At the ML-r2SCAN shifted to the HSE06 gap level, LiMgAsO4 [Cmcm] shows an E_onset (direct absorption, α = 1/μm) of 5.96 eV.
According to ML-DFT-r2SCAN, La4Si7 [I4/mcm, tetragonal] has an energy width ΔE of the hyperbolic window of 0.000 eV.
According to ML-DFT-r2SCAN, rhodium disulfide [C2/m, monoclinic] has a net magnetization of 0.000 μ_B/atom.
At the ML-DFT-r2SCAN level, Ba3ZnSi8O8N8 [P1, triclinic] shows a stiffness coefficient c12 of 79 GPa.
At the ML-DFT-r2SCAN level, Ca8CdIn3Ag3 [Cm, monoclinic] shows a stiffness coefficient c12 of 24 GPa.
According to ML-r2SCAN+U, Ba2MnSb2O8 [C2/m, monoclinic] has a Θ_D from the first moment of the phonon DOS of 609 K.
According to ML-DFT-r2SCAN, Sc3ZrAs4 [P3m1, trigonal] has a θ_Debye of 415 K.
At the ML-DFT-r2SCAN level, Hf2N2S [P-3m1, trigonal] shows a ΔE to next CB of 1.98 eV.
According to ML-DFT-r2SCAN, Al2Pd4CuGa3 [P-4m2] has an absorption cross section per unit volume of a small sphere in water from 700 to 1350 nm of 4.64 μm²/μm³.
According to ML-r2SCAN+rVV10 and r2SCAN, SrNd7Cr7Ag14Au2S32 [P-1, triclinic] has a polaron binding energy for electrons of 39 meV.
According to ML-DFT-r2SCAN, ordered Co3Sn0.75Ge2.25PdRh2 [P6_3/mmc, hexagonal] has a λ at the reflectance dip of 486 nm.
According to ML-r2SCAN+rVV10, GaCrSe3 [P-1, triclinic] has an electron DOS mass m_de of 3.4 m_0.